Surrogate-model predictions for materials that may not exist:

We ran ML-DFT-r2SCAN on Cs2SrP2O6 in P3 and found that its r2SCAN band gap without spin-orbit coupling is 5.14 eV.
When AgZnGaTe3 in Cm is calculated with ML-r2SCAN+rVV10, the cV(298 K) is 0.231 J g⁻¹ K⁻¹.